| Compound | Symmetry | Functional | Static dielectric constant ε0 |
|---|---|---|---|
| Ge₂HgO₇Sn₂ | No. 2 | ML-HSE06 hybrid DFT | 12.0 |
| BrOTi | No. 59 | ML-r2SCAN+U+rVV10 and HSE06 | 11.1 |
| AgInSiTe₄ | No. 82 | ML-r2SCAN and r2SCAN+rVV10 | 11.8 |
| BaGeO₄Sr | No. 61 | ML-r2SCAN meta-GGA | 14.0 |
| CF₈Sn | No. 8 | ML-r2SCAN meta-GGA | 4.93 |
| Rb16GeS2Cl12F2 | R-3 | ML-r2SCAN meta-GGA | 7.4 |
| B₂Li₂Na₂O₅ | No. 63 | ML-r2SCAN meta-GGA | 6.45 |
| Ca₃O₆RhTb | No. 8 | ML-r2SCAN meta-GGA | 16.8 |